Estimates, from a fitted model

# ML-estimated band gap [eV]; ML-estimated compression modulus [gigapascals]; ML-estimated volume per atom [Å³]
Li2In2SnSe6 2.06 27.6 26
Ag3B24Nb2SbSe13 1.15 71 14.9
R3c BiNi0.08Fe0.92O3 2.25 106 12.7
Ba1.98Ca0.02YTaO6 4.55 155 15.1
Ge0.96Zr0.04Bi2Te4 0.21 34.9 31
Ga0.85Hg0.15Sb0.9Te0.1 0.55 56 29
LaLiTe11Gd6 0.85 49.0 31
KLi2SbS4 (No. 121) 2.80 24.2 24